Neural-network predictions for real and hypothetical materials (not simulated directly)

amorphous Ga–Sn–La–O (35.9 at.% Ga, 2.76 at.% Sn, 0.79 at.% La and 60.55 at.% O) was studied in ML-r2SCAN+rVV10 (remark: a learned potential made the glass), where its density equals 5.43 g/cm³.
the Cu2ZrTeO6 (11-23) surface [R-3] was studied in ML-r2SCAN meta-GGA, where its E_vac − E_VBM equals 4.81 eV.
Within ML-r2SCAN meta-GGA, K2Pd(SCN)4 [P21/c] is found to have a bulk modulus of 11.7 GPa.
Within ML-r2SCAN meta-GGA, Ir2MoPd6 [C222] is found to have a predicted energy gap of 0.00 eV.
The Ti–Sr exchange defect in Sr2TiBe2Zn3O9 [P4_2/ncm] (charge: 0) was studied in ML-r2SCAN meta-GGA, where its ΔE for site exchange of a nearby atom pair equals 4.06 eV.
Within ML-HSE06 hybrid DFT, Ca5Sb2B [Pnma] is found to have a predicted energy gap of 0.08 eV.
the Sc2Ir3Zn9 (010) surface [Cmcm] was studied in ML-r2SCAN meta-GGA, where its specific surface energy equals 1.35 J m⁻².
A neutral Br vacancy in Cs3CdGe2Br9 [P-3m1] (Br-rich) was studied in ML-r2SCAN+rVV10, where its formation energy equals 2.46 eV.
Li4InBr5 [P3m1] was studied in ML-r2SCAN+rVV10, where its effective mass of electrons equals 0.83 m0.
Within ML-r2SCAN meta-GGA, a dilute Zn dopant in iridium [Fm-3m] is found to have an enthalpy of solution from the pure element of -0.20 eV.
trisodium phosphate [Pmn2_1] was studied in ML-r2SCAN meta-GGA, where its effective mass (holes) equals 9.5 m0.
Within ML-r2SCAN+rVV10, VTe2/1L BiOBr is found to have an energy per unit area to separate the interface into unrelaxed slabs of 0.23 J m⁻².
amorphous AgSiSe (atomic ratio Ag:Si:Se = 21:31:48) was studied in ML-r2SCAN+rVV10 (remark: a learned potential made the glass), where its density equals 4.73 g/cm³.
AgPtSe3 [C2/m] was studied in ML-HSE06 hybrid DFT, where its predicted energy gap equals 0.00 eV.
InTa3O9 [P2_1/m] was studied in ML-r2SCAN meta-GGA, where its predicted energy gap equals 3.47 eV.
A C vacancy in C14H8Se2 [P2_1/c] was studied in ML-DD-RSH-CAM (remark: further charges may be stable), where its (0/+) thermodynamic transition level above the valence band edge equals 0.21 eV.
CoIr2Al3 [P4/mmm] was studied in ML-r2SCAN meta-GGA, where its predicted energy gap equals 0.00 eV.
Ce on Ti's site in TiSiO4 [Cmc21] was studied in ML-r2SCAN with HSE06 band edges (remark: further charges may be stable), where its (0/+) thermodynamic transition level above the valence band edge equals 1.05 eV.
chromium vanadate [Ama2] was studied in ML-r2SCAN+U, where its high-frequency dielectric constant equals 5.84.
the KSr2VO5 (310) surface [I4/mcm] was studied in ML-r2SCAN meta-GGA, where its E_vac − E_VBM equals 3.33 eV.
Within ML-r2SCAN meta-GGA, the (013) surface of TaFeCoPt [Pmmm] is found to have a specific surface energy of 2.51 J m⁻².
amorphous Pt48Si46P6 oxide was studied in ML-r2SCAN with HSE06's shift (remark: a learned potential made the glass; this method failed a lab check), where its predicted Tauc bandgap E_g equals 4.04 eV.
amorphous Si66Mo34 oxynitride with 16% N was studied in ML-r2SCAN meta-GGA (remark: a learned potential made the glass), where its static dielectric constant equals 7.16.
AcTlO3 [P6_3cm] was studied in ML-HSE06, on the structure from r2SCAN, where its HSE06 electronic dielectric constant equals 4.31.
Ca2Ga2Al [C2/m] was studied in ML-r2SCAN meta-GGA, where its shear modulus of elasticity equals 35.2 GPa.
Within ML-r2SCAN meta-GGA, Be35Sn(CN2)36 [I-42m] is found to have a high-frequency dielectric constant of 3.48.
the V2GeP (30-1) surface [C2] was studied in ML-r2SCAN meta-GGA, where its carbon adsorption energy calculated with the r²SCAN functional equals 1.99 eV.
an InGaSb (In fraction 0.25)/AlAsSb (Sb fraction 0.6875) heterostructure, coherently strained to (001)-oriented GaSb was studied in ML-HSE06 + SOC (remark: this method failed a lab check), where its CBO (AlAs0.3125Sb0.6875 − In0.25Ga0.75Sb) equals 0.34 eV.
Within ML-r2SCAN meta-GGA, PuYGa [Pnma] is found to have a shear modulus of elasticity of 29.4 GPa.
an InAs (111)A/Si (110) junction, lattice match 2 was studied in ML-r2SCAN+rVV10 with HSE06 band edges, where its VBO (InAs − Si) equals 0.13 eV.
Within ML-r2SCAN meta-GGA, amorphous Si–Al–O–N (37.3 at.% Si, 5.6 at.% Al, 5.7 at.% O and 51.4 at.% N) (remark: a learned potential made the glass) is found to have a static dielectric constant of 8.5.
Within ML-HSE06 hybrid DFT, zirconium oxysulfide [P1] is found to have an ε_s of 16.9.